Surrogate-model predictions

* bixbyite indium(III) oxide [Ia-3], lithium–magnesium complex (Li(In)–Mg(In)): ML-HSE06 (remark: shallow levels aren't counted) transition level below conduction band (-2/-3) 0.61 eV
* zinc(II) oxide, molybdenum–vacancy complex (Mo(Zn)–V(O)): surrogate HSE06 (remark: shallow levels aren't counted) transition level below conduction band (+4/+3) 2.01 eV
* HZO [Pc], iron–oxygen complex (Fe(Hf)–O(i)), compositionally ordered alloy: surrogate HSE06 (remark: shallow levels aren't counted) transition level below conduction band (+1/0) 4.43 eV
* aluminum nitride, phosphorus–tin complex (P(N)–Sn(Al)): ML-estimated HSE06 (remark: shallow levels aren't counted) transition level below conduction band (+3/+2) 5.53 eV
* 4H-SiC [P63mc], In on Si's site next to P on Si's site: surrogate HSE06 (remark: shallow levels aren't counted) transition level below conduction band (+1/0) 3.14 eV
* h-boron nitride, chlorine–hydrogen complex (Cl(i)–H(i)): ML-estimated HSE06 (remark: shallow levels aren't counted) transition level below conduction band (+2/0) 4.27 eV
* silicon, monovacancy neighboring a vanadium interstitial defect: ML-HSE06 (remark: shallow levels aren't counted) transition level below conduction band (0/-1) 0.38 eV
* gallium(III) nitride, silver–vacancy complex (Ag(Ga)–V(Ga)): ML-estimated HSE06 (remark: shallow levels aren't counted) transition level below conduction band (-1/-2) 1.14 eV